Surrogate-model predictions

| crystal | functional | remark | work of separation W_sep [J m⁻²] |
|---|---|---|---|
| cubic PaN (100) on a tetragonal Ag2BaGeS4 (001) substrate | ML-estimated r2SCAN+rVV10 | this method failed a lab check: work of separation | 1.74 |
| hexagonal Sr (10-11) on a tetragonal BaTiO3 (100) substrate | ML-estimated r2SCAN+rVV10 | this method failed a lab check: work of separation | 2.51 |
| I41md NbAs(101) on F-43m TiCoSb(110) | ML-estimated r2SCAN+rVV10 | this method failed a lab check: work of separation | 2.73 |
| tetragonal NbRu (110) on a tetragonal ZrSiS (001) substrate | ML-estimated r2SCAN+rVV10 | - | 2.36 |
| hexagonal ScTe (10-11) on a tetragonal TiAl (001) substrate | ML-estimated r2SCAN+rVV10 | - | 2.91 |
| orthorhombic SrSi6N8 (100) on an orthorhombic Ca2Si (100) substrate | ML-estimated r2SCAN+rVV10 | - | 2.07 |
| tetragonal BaTe3 (100) on an orthorhombic CsPbBr3 (010) substrate | ML-estimated r2SCAN+rVV10 | - | 0.5 |
| cubic LaMg2 (100) on a hexagonal Na3Sb (0001) substrate | ML-estimated r2SCAN+rVV10 | this method failed a lab check: work of separation | 0.87 |
| tetragonal NbGa3 (101) on a tetragonal NbRu (101) substrate | ML-estimated r2SCAN+rVV10 | - | 4.02 |
| cubic Ag (100) on a hexagonal WN (10-10) substrate | ML-estimated r2SCAN+rVV10 | - | 1.38 |
| I4/mmm OsAl2(001) on P-3m1 CaI2(0001) | ML-estimated r2SCAN+rVV10 | - | 0.22 |
| cubic AlP (100) on a cubic Cu3VS4 (100) substrate | ML-estimated r2SCAN+rVV10 | - | 1.24 |